Neural-network predictions:

a-Dy<sub>0.8</sub>Ge<sub>0.2</sub>O<sub>1.5</sub> on top of 4H-SiC
functional: ML-r²SCAN with hybrid band edges
remark: a learned potential made the glass; this method failed a lab check; 4f levels left out
electron barrier: 0.1 eV

cubic BaSe(100) deposited on hexagonal WS<sub>2</sub>(0001)
functional: ML-r²SCAN+rVV10 with HSE06 band edges
valence offset (film less substrate): 0.4 eV

sanmartinite (ZnWO<sub>4</sub>), aluminum dopant on a zinc site (Al<sub>Zn</sub>)
functional: ML-HSE06 hybrid DFT
remark: further charges may be stable
transition level above valence band (+1/0): 4.0 eV

P6/mmm YCu5(10-10) on C2/c Al2Ge2O7(100)
functional: ML-r²SCAN+rVV10 with HSE06 band edges
remark: this method failed a lab check
electron barrier: 1.1 eV

ScPd2S (space group P63/mmc)
functional: ML-r2SCAN meta-GGA
shear modulus: 36 GPa

Fm-3m NaF(100) on I41/a SrWO4(001)
functional: ML-r²SCAN+rVV10 with HSE06 band edges
valence offset (film less substrate): -1.3 eV

Ge<sub>37</sub>S<sub>25</sub>Se<sub>19</sub>Te<sub>19</sub> glass
functional: ML-r²SCAN+D3
remark: a learned potential made the glass
formation energy: -0.1 eV/atom

Nb<sub>2</sub>VPt(110) surface (space group P4<sub>2</sub>/mmc)
functional: ML-RPBE
adsorption energy of H by RPBE: -0.8 eV

V<sub>12</sub>ZnGe<sub>3</sub>(011) surface (space group Pmmm)
functional: ML-r2SCAN meta-GGA
work function: 4.2 eV

AgYTi2Si2O10 (space group C2), (100) surface
functional: ML-r2SCAN meta-GGA
ionization potential: 6.3 eV

Fe in the Cu matrix (T = 600 K)
functional: ML-r2SCAN meta-GGA
free energy of segregation to grain boundaries: -0.1 eV

amorphous Sn69In24Hf7 oxide
functional: ML-r²SCAN with HSE06's shift
remark: a learned potential made the glass; this method failed a lab check
predicted Tauc gap: 2.4 eV

Ti (space group P6<sub>3</sub>/mmc), dilute-limit Sn incorporation
functional: ML-r2SCAN meta-GGA
heat of solution from its element: -1.1 eV

Ge<sub>50</sub>Sb<sub>28</sub>Te<sub>22</sub> glass
functional: ML-r²SCAN with HSE06's shift
remark: a learned potential made the glass; this method failed a lab check
predicted Tauc gap: 0.3 eV

Nb(110)–W-terminated WC(0001) (tungsten carbide structure) interface
functional: ML-r²SCAN+rVV10
remark: this method failed a lab check
work of separation: 5.2 J/m²

Al<sub>2</sub>O<sub>3</sub>–HfO<sub>2</sub>–Nb<sub>2</sub>O<sub>5</sub> glass (35.9 mol% Al<sub>2</sub>O<sub>3</sub>, 47.3 mol% HfO<sub>2</sub>, 16.8 mol% Nb<sub>2</sub>O<sub>5</sub>)
functional: ML-r²SCAN with HSE06's shift
remark: a learned potential made the glass; this method failed a lab check
predicted Tauc gap: 4.4 eV

Y<sub>5</sub>AlFe<sub>6</sub>Ni<sub>16</sub> (space group I4/mmm)
functional: ML-r2SCAN meta-GGA
plasma frequency: 2.6 eV

monoclinic LuNbO<sub>4</sub>(010) covered by tetragonal TiAl<sub>3</sub>(001)
functional: ML-r²SCAN+rVV10 with HSE06 band edges
remark: this method failed a lab check
electron barrier: 0.7 eV

Sc6Nb2C7 (space group Fm-3m)
functional: ML-r2SCAN meta-GGA
plasma frequency: 2.1 eV

Cd<sub>4</sub>O<sub>3</sub>(OH)<sub>2</sub> (space group P-3m1)
functional: ML-r2SCAN meta-GGA
hole mass: 2.0 m_e

ZnP3Br2 (space group I-42d), (103) surface
functional: ML-r²SCAN+rVV10
surface energy: 0.3 J/m²

PdFe<sub>3</sub>O<sub>9</sub> (space group C2/c)
functional: ML-r²SCAN+U
hole mass: 4 m_e

ZrCu<sub>2</sub>Sb<sub>2</sub>S<sub>6</sub> (space group Cmcm)
functional: ML-r2SCAN meta-GGA
static permittivity: 74

K<sub>2</sub>Si<sub>4</sub>O<sub>9</sub> (space group P-42<sub>1</sub>m)
functional: ML-r²SCAN+rVV10
remark: without LO-TO splitting
top optical phonon: 1194 cm⁻¹